compound	symmetry	method	highest plasma frequency [eV]
orthorhombic Sc$_{3}$Co$_{4}$In	Pmmm, No. 47	ML-r2SCAN	3.1
tetragonal LuNi$_{2}$Sn$_{2}$Fe	I4/mmm, No. 139	ML-r2SCAN	3.8
tetragonal Pd$_{7}$InSi$_{2}$	I4/mmm, No. 139	ML-r2SCAN	5.1
Sr3YTi2O9	P-3m1	ML-r2SCAN	1.4
LaIr2In9	P6/mmm	ML-r2SCAN	2.9
hexagonal SrPt$_{6}$Ga$_{4}$	P$\bar{6}$m2, No. 187	ML-r2SCAN	4.0
trigonal U$_{3}$Zn$_{2}$Ga	P$\bar{3}$m1, No. 164	ML-r2SCAN	2.2
monoclinic MgCo$_{2}$Si$_{3}$	C2/m, No. 12	ML-r2SCAN	4.5
LaRuCoSi2	I-4m2	ML-r2SCAN	5.1
orthorhombic Sr$_{3}$MgSn	Cmcm, No. 63	ML-r2SCAN	2.6
VY2ZnN	P4/mmm	ML-r2SCAN	2.8
monoclinic Ba$_{3}$In$_{2}$Ge$_{2}$	C2/m, No. 12	ML-r2SCAN	2.9
tetragonal La$_{2}$Rh$_{4}$Sn$_{3}$P	I4mm, No. 107	ML-r2SCAN	3.6
Ag12Sb2Te7	P-42m	ML-r2SCAN+rVV10	1.9
Sc2RhPt	Pmc21	ML-r2SCAN	4.2
Al3Ir9Rh4	P-6m2	ML-r2SCAN	4.8
trigonal Sn$_{2}$MgTe$_{3}$	P$\bar{3}$m1, No. 164	ML-r2SCAN+rVV10	0.6
NbIr2Sn	Ama2	ML-r2SCAN	3.8
monoclinic Ti$_{4}$B$_{2}$In	C2/m, No. 12	ML-r2SCAN	3.7
rhombohedral Ca$_{5}$La$_{2}$Cu$_{2}$SiAu	R$\bar{3}$m, No. 166	ML-r2SCAN	2.4
orthorhombic Ca$_{6}$YSc$_{2}$CuRh$_{2}$	Immm, No. 71	ML-r2SCAN	2.6
orthorhombic Pd$_{6}$Si$_{5}$Ge	Immm, No. 71	ML-r2SCAN	5.6
hexagonal MnAgAu$_{4}$	P6/mmm, No. 191	ML-r2SCAN	6.8
Zr5VFe4	P4/mmm	ML-r2SCAN	3.1